Machine-learning estimates, not calculations

Q: What does ML-predicted r2SCAN+rVV10 give for cubic TmMg(100)/cubic La(111)?
A: The W_sep is 1.96 J/m^2.

Task: estimate the ML-predicted r2SCAN+rVV10 result for hexagonal Ti(0001)/cubic CoSi(100).
Answer: W_sep 4.53 J/m^2